This document contains no calculations or measurements, only machine-learned estimates of what each named method would give. Some random noise has been added.

Evaluating the incremental interstitial binding energy for a vacancy with two As on neighbouring lattice sites in germanium with interstitial Nb attached (remark: all defects neutral) with estimated HSE06 gives 2.5 eV.
The value we adopt for the estimated r2SCAN+rVV10 relaxed film-substrate work of separation of Ni(111)/HfSiO4(100) (zircon structure) with 0.13 ML of H between film and substrate (remark: this method failed a lab check: a work of adhesion's change between two substrates) is about 1.0 J/m².
With estimated HSE06, the defect binding energy (pair and separate parts all uncharged, positive means bound) for Na at an interstitial site with one S atom in place of a host O atom as its nearest neighbour in litharge-type SnO is 0.6 eV.
The estimated r2SCAN functional places the dopant segregation energy (positive if the dopant prefers the semiconductor interior to every interface site) for a substitutional As atom at the buried interface of HfGe-covered Ge(110) (remark: an idealized interface) at -1.4 eV.
Estimated HSE06 predicts the binding energy for the first-neighbour pair formed by a single Cr atom replacing Si and substitutional Nb on the Si site in Si (Fd-3m) (remark: all defects neutral) to be about 2.68 eV.
For reference, the estimated r2SCAN work of separation (relaxed separated slabs minus the joined interface, per unit area, with the impurity on its preferred side) for the Rh(111)/β-gallia-type Ga2O3(100) interface after the addition of an amount of Cl equivalent to 0.44 ML (remark: not checked against measurements) is 0.1 J/m2.
